Estimated by a model fitted to DFT

According to surrogate HSE06, W at a Hf site beside Ge in place of one Zr atom in Hf0.5Zr0.5O2 in hafnia's polar orthorhombic form, with Hf and Zr in alternate (001) planes has a neutral-state association energy of 0.14 eV.